# Values estimated by a neural network

compound; space group; case; method; remark; result
CaCuSn4O10; P4/ncc; (001) slab, from the bulk band edges; ML-HSE; -; ionisation energy 6.77 eV
Ba6In7ReBi7B8O45; P-6m2; -; ML-r²SCAN; -; E_f -2.14 eV/atom
LiCoO2(0001) contacted by MoSi2(001), lattice match 2; -; -; ML-r²SCAN+rVV10 with HSE06 band edges; this method failed a lab check; n-SBH 2.49 eV
Ir(111)–1L PtS2 interface; -; -; ML-r²SCAN+rVV10; -; unrelaxed work of separation W_sep 1.78 J/m2
amorphous In24As7B69; -; -; ML-r²SCAN+rVV10; a learned potential made the glass; Young's modulus E 114 GPa
FeCo2Al contact to AlN(000-1); -; -; ML-r²SCAN with HSE06 band edges; this method failed a lab check; n-SBH 2.85 eV
β-Al0.25In0.25Ga1.5O3/β-Ga0.75Al1.25O3 grown on β-Al1.5Ga0.5O3(−201); -; -; an ML model of a dielectric-dependent hybrid+SOC; this method failed a lab check; conduction band offset ΔE_c (positive if lower in β-Al0.25In0.25Ga1.5O3) 1.11 eV
CsPbBi; P212121; -; ML-r²SCAN; -; rigidity modulus 4.35 GPa
ScMnCo2Si2; P21/m; -; ML-r²SCAN; -; mean linear CTE at 300 K 9.9 ppm/K
amorphous Al60Ti20Zr20 oxide; -; -; ML-r²SCAN with HSE06's shift; "a learned potential made the glass; this method failed a lab check"; estimated Tauc gap 4.40 eV
DyCoSb; Pnma; (001) slab; ML-r²SCAN; -; E_surf 1.30 J/m2
FeAsB4·H2B; C2/c; -; ML-HSE; -; electronic part of the relative permittivity (ε_el) 7.45
Zr2WTa3; R-3m; (10-17) slab; ML-r²SCAN; -; E_surf 2.47 J/m2
MgCoB; P4/nmm; -; ML-r²SCAN; -; Drude plasma frequency 3.34 eV
MgP2WO9; Fdd2; -; ML-r²SCAN+U; -; rigidity modulus 43.8 GPa
double-layer Ni2Te3; -; -; ML-r²SCAN+rVV10; this method failed a lab check; energy per unit area required to separate the layers 0.569 J/m2
MgIn2Se2S2; R-3m; S vacancy (V_S), in the growth environment that most promotes this defect; ML-r²SCAN+rVV10 with HSE06 band edges; further charges may be stable; E_form (E_F at midgap) 0.99 eV
CuPd(110)/Ti-terminated Ti2AlN(0001) stack; -; -; ML-r²SCAN+rVV10; this method failed a lab check; reversible work per unit area to separate the interface into two free surfaces 5.04 J/m2
UVCl6; C2/m; -; ML-r²SCAN+U+rVV10; -; estimated energy band gap 1.11 eV
YSi2N3; Cmcm; (041) slab; ML-r²SCAN+rVV10; -; ionisation energy 4.42 eV
amorphous 49MgO-49SiO2-2Y2O3 (mol%); -; -; ML-r²SCAN; a learned potential made the glass; estimated electronic band gap taking tail states into account 4.33 eV
CuAlO2; R-3m; Mg interstitial (Mg_i), in the growth environment that most promotes this defect; ML-r²SCAN with HSE06 band edges; further charges may be stable; E_form (E_F at midgap) 6.49 eV
AlInN2(010) [wurtzite (10-10)] on an Al4C3(0001) substrate; -; -; ML-r²SCAN+rVV10 with HSE06 band edges; -; valence band offset ΔE_v (positive if lower in Al4C3) -1.01 eV
a-Si0.55Zn0.45O0.775N0.517; -; -; ML-r²SCAN; a learned potential made the glass; zero-frequency dielectric constant 9.0
LaSi on InAlAs2(001); -; -; ML-r²SCAN; -; interfacial energy σ -0.68 J/m2
hexagonal MoS2(0001) on a CuGaS2(101) substrate; -; -; ML-r²SCAN+rVV10 with HSE06 band edges; -; valence band offset ΔE_v (positive if lower in CuGaS2) -0.07 eV
Sc4ZnP4O; Immm; -; ML-r²SCAN+rVV10; -; compression modulus 108 GPa
KSbO3; Cmcm; -; ML-r²SCAN; -; electronic part of the relative permittivity at the r²SCAN level 3.24
Gd3Tl10Sb3O24; R-3m; V_Gd migration, path: the easiest; ML-r²SCAN on a learned potential's paths; -; migration energy 2.97 eV
HfSnSb; P4/nmm; (111) slab; ML-RPBE; -; E_ads of OH (RPBE) -1.37 eV
HfSi on AlGaN2(0001); -; -; ML-r²SCAN with HSE06 band edges; this method failed a lab check; n-SBH 1.37 eV
amorphous Zn48In30Si22 oxide; -; -; ML-r²SCAN; a learned potential made the glass; zero-frequency dielectric constant 11.7